| compound | space group | case | theory | remark | change of the net moment by a vacancy [μB] |
|---|---|---|---|---|---|
| HfCrIn5 | P4/mmm | neutral Hf vacancy | ML-r2SCAN | - | -0.163 |
| N2SiSr | I-42d, No. 122 | neutral nitrogen-site vacancy (VN) | ML-r2SCAN | - | 1.015 |
| Sr2Sc4Ti12C15 | C2/m | neutral C vacancy | ML-r2SCAN | - | 0.002 |
| ZnRu4N10 | P42/mnm | neutral N vacancy | ML-r2SCAN | - | 0.009 |
| C4CrV8 | C2/m, No. 12 | neutral chromium-site vacancy (v_{Cr}) | ML-r2SCAN | - | 0.095 |
| As8C3N4 | R-3m, No. 166 | neutral nitrogen-site vacancy (VN) | ML-r2SCAN | - | 0.761 |
| Ga3Mg2Mn | Cmcm, No. 63 | neutral manganese-site vacancy (VMn) | ML-r2SCAN | - | 2.969 |
| MgO4Sc2 | C2, No. 5 | neutral oxygen-site vacancy (VO) | ML-r2SCAN | - | -0.001 |
| Ba3PbTi4O12 | Pm | neutral O vacancy | ML-r2SCAN | - | 0.002 |
| Sr8Bi3SbSe2 | P1 | neutral Se vacancy | ML-r2SCAN+rVV10 | - | 0.002 |
| O3PrSc | R-3c, No. 167 | neutral oxygen-site vacancy (VO) | ML-r2SCAN+rVV10 | 4f moments left out | 0.002 |
| Co3O4Zr2 | P63/mmc, No. 194 | neutral oxygen-site vacancy (VO) | ML-r2SCAN | - | 0.011 |
| As4Rh4Ti3 | Pm, No. 6 | neutral titanium-site vacancy (VTi) | ML-r2SCAN | - | 0.003 |
| N3NaZr2 | P-3m1, No. 164 | neutral nitrogen-site vacancy (VN) | ML-PBEsol | - | 0.001 |
| Cs2Cu4Dy4Se9 | C2/m, No. 12 | neutral copper-site vacancy (VCu) | ML-r2SCAN | 4f moments left out | 0.002 |
| Ag2CdSiS4 | Pmn21 | neutral Ag vacancy | ML-r2SCAN | - | -0.002 |